Surrogate-model predictions

Compound & Theory & Work per unit area to separate the interface into two free surfaces [J/m²] \\
\hline
Pm-3m MgAu(111) on C2/m CuAl(001) & estimated r²SCAN+rVV10 & 2.27 \\